# Surrogate-model predictions for materials that may not exist

Within ML-DFT-r2SCAN, Ag2ZnSnSeS3 in P1, no. 1 (temperature: 300) is found to have a κ_L (avg., isotopically pure, 300 K, r2SCAN-BTE) of 0.68 W/mK.

Cs6GaSb3 in P2_1/m, no. 11 (temperature: 300) was studied in ML-r2SCAN+rVV10, where its κ_L (avg., isotopically pure, 300 K, r2SCAN-BTE) equals 0.33 W/mK.

Within ML-r2SCAN+rVV10, RhCuGa2Te2S2 in C2, no. 5 (calculated at 300 K) is found to have an isotopically pure κ_ph of 5.4 W/mK.

Ba3Pd2S in P63/mmc (at 300 K) was studied in ML-DFT-r2SCAN, where its isotopically pure κ_ph equals 0.99 W/mK.

Within ML-DFT-r2SCAN, SbO2F in Cc, no. 9 (calculated at 300 K) is found to have an isotopically pure κ_ph of 13.4 W/mK.

Be2NF in P-4m2, no. 115 (calculated at 300 K) was studied in ML-r2SCAN+rVV10, where its isotopically pure κ_ph equals 59 W/mK.

Ba9Er12Hf2In4O37 in P-1, no. 2 (calculated at 300 K) was studied in ML-DFT-r2SCAN, where its isotopically pure κ_ph equals 3.06 W/mK.

Within ML-r2SCAN+rVV10, HgZn2Be2S5 in P21 (temperature: 300) is found to have a κ_L (avg., isotopically pure, 300 K, r2SCAN-BTE) of 4.1 W/mK.

PdSiSe3 in P4/m, no. 83 (temperature: 300) was studied in ML-DFT-r2SCAN, where its κ_L (avg., isotopically pure, 300 K, r2SCAN-BTE) equals 8.6 W/mK.

CuLi2RbSe4 in I-42m, no. 121 (calculated at 300 K) was studied in ML-DFT-r2SCAN, where its isotopically pure κ_ph equals 1.27 W/mK.

Within ML-r2SCAN+rVV10, CdGeP2 in Pna21 (at 300 K) is found to have an isotopically pure κ_ph of 13.6 W/mK.

Within ML-DFT-r2SCAN, zinc indate in Fd-3m, no. 227 (temperature: 300) is found to have a κ_L (avg., isotopically pure, 300 K, r2SCAN-BTE) of 19.0 W/mK.